Within ML-DFT-r2SCAN, tetragonal Ti4In3Au in P4/mmm is found to have a predicted bandgap energy of 0.00 eV.
Within ML-HSE06 + SOC, the interface of In0.5625Al0.25Ga0.1875As with Al0.125Ga0.875As0.875P0.125 on a (001) GaSb substrate (remark: this method failed a lab check) is found to have a conduction band lineup (second layer measured from the first layer) of 0.04 eV.
Within ML-DFT-r2SCAN, cubic K4PaTa3O12 in Im-3m is found to have an enthalpy of formation of -3.04 eV per atom.
RbK3PO3N in P213 was studied in ML-DFT-HSE06, where its electronic contribution to the dielectric constant equals 2.49.
Within ML-DFT-r2SCAN, tetragonal BaSi11Ni10Rh in I4mm is found to have a predicted bandgap energy of 0.00 eV.
Within ML-DFT-r2SCAN, amorphous Al49Si33W18 oxide (remark: a learned potential made the glass) is found to have a static dielectric constant of 6.29.
Within ML-DFT-HSE06, monoclinic Bi2InRhO6 in P21/c is found to have a predicted bandgap energy of 2.57 eV.
amorphous Bi51Cu49 was studied in ML-DFT-r2SCAN (remark: a learned potential made the glass), where its mass density equals 8.66 g/cm3.